yttrium orthotantalate (space group C2/c, monoclinic), palladium interstitial | an ML model of the study of a defect (r²SCAN, against HSE06's band edges, with one trapped carrier's self-interaction removed) (remark: further charges may be stable) | ΔH_f of the defect at E_F = E_VBM + E_g/2 in its most favorable growth limit: 3.5 eV
C₁₃H₁₇Ta₃O (space group Cc, monoclinic) | ML-r²SCAN+rVV10 | electron band mass: 7 m0
Sc₂Ga₄CaGe₃ (space group P-4m2, tetragonal) | ML-r²SCAN | Drude plasma frequency: 4.1 eV
a-La₀.₈Y₀.₂O₁.₅/GaN insulator-semiconductor interface | ML-r²SCAN with hybrid band edges (remark: a learned potential made the glass; this method failed a lab check) | conduction band offset (barrier for electrons): 1.7 eV
LuPO₄(110)/CaHCl(001) stack | ML-r²SCAN+rVV10 (remark: this method failed a lab check) | W_sep: 0.3 J/m^2
Mn₁₄CuSi (space group P2, monoclinic) | ML-r²SCAN | shear modulus μ: 54 GPa
Be₂GaGeSiN₅ (space group C2, monoclinic) | ML-r²SCAN | bulk modulus K: 219 GPa
Cu₂ZnSiSe₃Te (space group Cc, monoclinic), 300 K | ML-r²SCAN | isotope-pure lattice thermal conductivity (LTC): 5 W/mK
Ag(001) on TiN(110) (rock salt structure) | ML-r²SCAN+rVV10 (remark: this method failed a lab check) | W_sep: 2.0 J/m^2
Gd7HoNp8Te32 (space group P4mm) | ML-HSE06 (remark: 4f levels left out) | estimated VBM–CBM gap: 0.0 eV
Sr0.5Pb0.5TiO3/CaSnO3 on Ba0.5Pb0.5Ti0.25Ge0.75O3(001) | an ML model of a dielectric-dependent hybrid + spin-orbit coupling (remark: this method failed a lab check) | band offset CBM(CaSnO₃) − CBM(Sr₀.₅Pb₀.₅TiO₃): 0.7 eV
PrAu4Al8 (space group R3m) | ML-r²SCAN | electron-phonon resistivity at 300 K: 21 μΩ-cm
Cu3TiTa3O11 (space group P6322) | ML-r²SCAN+U | effective mass (holes): 6 m0
Al₂CS (space group P-4m2, tetragonal), oxygen-on-sulfur substitution | ML-r²SCAN with HSE06 band edges (remark: further charges may be stable) | (0/+) CTL above the VBM: 0.2 eV
AlGaAs₂(100) [zincblende (110)]/Te₂SO₇(010) heterointerface | ML-r²SCAN+rVV10 with HSE06 band edges | band offset VBM(AlGaAs₂) − VBM(Te₂SO₇): 4.0 eV
MgZrRh₂ (space group P4/mmm, tetragonal) | ML-r²SCAN | average linear thermal expansion coefficient at 300 K: 9 ppm/°C
La2MnPrO6 (space group P4/mmm) | ML-r²SCAN+U (remark: 4f levels left out) | estimated VBM–CBM gap: 0.0 eV
TiSe₂/1L WSi₂N₄ junction | ML-r²SCAN+rVV10 with HSE06 band edges (remark: this method failed a lab check) | Schottky barrier Φ_n: 2.3 eV
amorphous Hf-Ti-La-O (cation ratio Hf:Ti:La = 59:30:11) | ML-r²SCAN with HSE06's shift (remark: a learned potential made the glass; this method failed a lab check) | estimated E_g (Tauc): 4.4 eV
Ba₈Ir₆C₇ (space group C2/c, monoclinic) | ML-r²SCAN | formation energy: -0.3 eV per atom
Lu2Co2O7 (space group Fd-3m), at 300 K | ML-r²SCAN | isotope-pure lattice thermal conductivity (LTC): 6 W/mK
Ti₃Ta₂Mn₃(1 0 0) surface (space group Immm, orthorhombic) | ML-r²SCAN | workfunction: 4.2 eV
Ni₂MnAgN (space group P4/mmm, tetragonal) | ML-r²SCAN | estimated VBM–CBM gap: 0.0 eV
Cmce LaOS(201) on F-43m BeTe(110) | ML-r²SCAN+rVV10 with HSE06 band edges | band offset VBM(LaOS) − VBM(BeTe): -0.4 eV